Throughout this document, values are a machine-learned model's estimates of what the named functional would produce, not calculations or measurements. Some random noise has been added.

The interfacial segregation energy (energy at the preferred interface site, taking the semiconductor interior as zero) for substitutional selenium on the Si site located at the Si(111)/Yb3Ge5 boundary (remark: an idealized interface), according to ML-DFT-r2SCAN, is -1.6 eV.
Method: ML-DFT-r2SCAN; property: interfacial segregation energy (energy at the preferred interface site, taking the semiconductor interior as zero); structure: the titanium interstitial at the interface between Pb and Si(111) (remark: an idealized interface); value: -0.8 eV.
For an interface between HfRh3 and Si(110) containing the oxygen interstitial (remark: an idealized interface), the interface segregation energy at the ML-DFT-r2SCAN level of theory is about -1.1 eV.
If you need the dopant segregation energy for ScGa on SiGe(110) with the In_Si substitutional defect at the interface (remark: an idealized interface), ML-DFT-r2SCAN gives -0.98 eV.
The predicted best-site segregation energy for nitrogen on the Si sublattice at an interface site in the ZrRh3 (relaxed from COD 1539035)/Si(100) stack (remark: an idealized interface), using ML-DFT-r2SCAN, is about -2.3 eV.
